Values estimated by a neural network for materials that may not exist:

Crystal, Method, Schottky barrier height for electrons [eV]
Pt3Sn(111)/NaF(110) (rock salt structure), ML-r2SCAN+rVV10 with HSE06 band edges, 3.88
Rh(111)/Mg-terminated KMgF3(001) (cubic perovskite structure), ML-r2SCAN+rVV10 with HSE06 band edges, 4.98
Cu3Au(111)/CaF2(110) (fluorite structure), ML-r2SCAN+rVV10 with HSE06 band edges, 4.62
Pt(111)/LaGaO3(120) (orthorhombic perovskite structure), ML-r2SCAN+rVV10 with HSE06 band edges, 3.11
Al(111)/Nb2O5(100) (B-type pentoxide structure), ML-r2SCAN+rVV10 with HSE06 band edges, 0.34
TiAl(101)/PbWO4(101) (scheelite structure), ML-r2SCAN+rVV10 with HSE06 band edges, 1.24
Rh(111)/CdF2(110) (fluorite structure), ML-r2SCAN+rVV10 with HSE06 band edges, 1.06
TiN(001)/V2O5(001) (shcherbinaite structure), ML-r2SCAN+rVV10 with HSE06 band edges, 0.44
Sn(100)/LiNbO3(11−20) (lithium niobate structure), ML-r2SCAN+rVV10 with HSE06 band edges, 0.65
Pd(111)/Na2O(110) (antifluorite structure), ML-r2SCAN+rVV10 with HSE06 band edges, 1.42
Pt(111)/Al2SiO5(101) (andalusite structure), ML-r2SCAN+rVV10 with HSE06 band edges, 3.68
TiN(001)/Ta3N5(011) (pseudobrookite structure), ML-r2SCAN+rVV10 with HSE06 band edges, -0.01